Estimates from a network trained on simulations for materials that may not exist (not simulated directly).

Calculations on Ba5O2(AsO4)2 in P-1, triclinic with ML-r²SCAN yield a highest polar LO phonon frequency of 870 1/cm.
Calculations on In6Ru5Rh in Immm, orthorhombic with ML-r²SCAN yield a width of the energy range where the principal components of Re ε differ in sign of 0.000 eV.
Calculations on I-42d CuGaTe2(103) on F-43m CdTe(100) with ML-r2SCAN+rVV10 with HSE06 band edges yield a conduction-band edge of CuGaTe2 above that of CdTe of 0.41 eV.
Calculations on La2Y3Pt4 in P21/c, monoclinic with ML-r²SCAN yield a K/G of 4.14.
With ML-r²SCAN, we obtain for CaIr2In7 in I4/mmm, tetragonal an abs. cross section per particle volume (small sphere in water, 700–1350 nm) of 5.10 μm²/μm³.
Calculations on ZnMgPt2O6 in Cmmm, orthorhombic with ML-r²SCAN yield a predicted E_g (direct) of 1.59 eV.
Calculations on CaRh4Al8 in I-4m2, tetragonal with ML-r²SCAN yield a Poisson's ratio of 0.284.
Calculations on V4InC2S in P-3m1 with ML-r²SCAN yield a ρλ figure of merit along the worst transport axis of 42.1 ×10⁻¹⁶ Ω m².